amorphous As16Si11Se73 / ML-r2SCAN+D3 (remark: a learned potential made the glass) / estimated gap without tail states 1.80 eV
non-crystalline SiTiAlON (24.9 at.% Si, 7 at.% Ti, 4.8 at.% Al, 48.1 at.% O and 15.2 at.% N) / ML-DFT (r2SCAN) (remark: a learned potential made the glass) / estimated gap with tail states 2.12 eV
non-crystalline S-Ge-Si (20 at.% Ge and 7 at.% Si, balance S) / ML-r2SCAN+D3 (remark: a learned potential made the glass) / estimated gap without tail states 2.50 eV
non-crystalline silicon tantalum lanthanum oxide (Si0.61Ta0.21La0.18O2.015) / ML-DFT (r2SCAN) (remark: a learned potential made the glass) / estimated gap with tail states 4.12 eV
non-crystalline LaYSiON (15.6 at.% La, 14 at.% Y, 10.4 at.% Si, 49.1 at.% O and 10.8 at.% N) / ML-DFT (r2SCAN) (remark: a learned potential made the glass) / estimated gap with tail states 3.22 eV
non-crystalline silicon aluminum oxide (Si0.81Al0.19O1.905) / ML-DFT (r2SCAN) (remark: a learned potential made the glass) / estimated gap with tail states 5.01 eV
non-crystalline silicon magnesium oxide (Si0.81Mg0.19O1.81) / ML-DFT (r2SCAN) (remark: a learned potential made the glass) / estimated gap with tail states 4.57 eV
non-crystalline lanthanum aluminum silicon oxide (La0.47Al0.28Si0.25O1.625) / ML-hybrid DFT (HSE06) (remark: a learned potential made the glass) / estimated gap with tail states 5.47 eV
amorphous As22Ge15Ga10S53 / ML-hybrid DFT (HSE06) (remark: a learned potential made the glass) / estimated gap without tail states 2.43 eV
non-crystalline AlLaON (27.5 at.% Al, 16.2 at.% La, 37.7 at.% O and 18.6 at.% N) / ML-hybrid DFT (HSE06) (remark: a learned potential made the glass) / estimated gap with tail states 3.69 eV
amorphous Ge31Te20Ga7S42 / ML-hybrid DFT (HSE06) (remark: a learned potential made the glass) / estimated gap without tail states 1.88 eV
amorphous As75Mg19Al6 oxide / ML-DFT (r2SCAN) (remark: a learned potential made the glass) / estimated gap with tail states 3.28 eV
non-crystalline gallium(III) oxide / ML-DFT (r2SCAN) (remark: a learned potential made the glass) / estimated gap with tail states 3.10 eV
non-crystalline Se-Te-Ge-Ga (36 at.% Te, 19 at.% Ge and 4 at.% Ga, balance Se) / ML-hybrid DFT (HSE06) (remark: a learned potential made the glass) / estimated gap without tail states 1.68 eV
non-crystalline Ga-Se-Sb (42 at.% Se and 13 at.% Sb, balance Ga) / ML-r2SCAN+D3 (remark: a learned potential made the glass) / estimated gap without tail states 1.66 eV
amorphous Si79Al16Ti5 oxide / ML-DFT (r2SCAN) (remark: a learned potential made the glass) / estimated gap with tail states 3.56 eV